These calculated values have been blurred a little, so none is exact.

For a system consisting of the Mg$_{4}$Ta$_{2}$O$_{9}$(0001)/WSe$_{2}$(0001) heterojunction, the approximate r2SCAN+rVV10 with HSE06 band edges valence offset (film less substrate) is about -1.0 eV.
For a complex of Mg at the Ti position and an O vacancy in rutile titania (P4$_{2}$/mnm, no. 136) (remark: sensitive to the host's soft mode), the approximate r2SCAN lowest energy found relative to the nearest pair (charge 0, 3.49 Å apart) is about 0.3 eV.
In the approximate r2SCAN description of vacancy-assisted diffusion of substitutional Ni on Mo sites in molybdenum (Mo), the activation energy of diffusion is 4.1 eV.
System: Tl substituting for Ge or Si at the Si/Si$_{0.75}$Ge$_{0.25}$(001) interface (1.66×10¹⁴ cm⁻²) (remark: the alloy is an ordered stand-in); functional: approximate r2SCAN; partition energy (inside Si less inside Si0.75Ge0.25): about 0.1 eV.
The approximate HSE06 result for the binding energy (positive if they attract) (Fermi level at the valence band's top) of a complex of F at the O position and H at an interstitial site in alpha-quartz silicon dioxide (P3$_{2}$21, no. 154) is about -0.2 eV.
For a complex of Zn at the Sn position and an O vacancy in rutile stannic oxide, approximate r2SCAN gives the lowest energy found relative to the nearest pair (charge 0, 4.26 Å apart) as about 1.01 eV.
The transition level above valence band (+1/0) that approximate PBE0 assigns to a complex of F at the O position and Zn at the In position in bixbyite indium(III) oxide (Ia-3, no. 206) is about 0.4 eV.
For a system consisting of a complex of Al at the Y position and N at the O position in cubic yttria, the approximate r2SCAN lowest energy found relative to the nearest pair (charge -1, 4.51 Å apart) is -0.1 eV.
[approximate r2SCAN] The unrelaxed work of separation for crystalline WN/a-ZrO$_{2}$, with 4.5 O/nm² at the interface (remark: a learned potential made the glass) is 4.23 J/m².
Estimated segregation energy (from the interior of Al0.25Ga0.75As) for the Si-for-Al or Si-for-Ga substitution at the heterointerface of Al$_{0.25}$Ga$_{0.75}$As on (001)-oriented GaAs (1.56×10¹⁴ cm⁻²) (approximate HSE06): about 0.09 eV.
Q: What is the approximate r2SCAN binding energy (positive if they attract) (Nb_Hf(-1) + H_i(-1) → Nb_Hf–H_i(-2)) for a complex of Nb at the Hf position and H at an interstitial site in baddeleyite-type hafnia? A: 0.0 eV.
We consider crystalline VWN$_{2}$/a-HfSiO$_{4}$, with 7 O/nm² at the interface (remark: a learned potential made the glass), for which the approximate r2SCAN unrelaxed work of separation is 2.19 J/m².
Result for a Zr$_{5}$Te$_{6}$(11-20)/Ba$_{2}$ZnAs$_{2}$(010) junction (remark: this method failed a lab check: work of separation), approximate r2SCAN+rVV10 level, work of separation: 0.91 J/m².
The approximate r2SCAN prediction for the lowest energy found relative to the nearest pair (charge -3, 4.03 Å apart) of a complex of C at the O position and Y at the Zr position in HZO (HfZrO$_{4}$) (Pc, no. 7, ordered alloy) is about -0.65 eV.
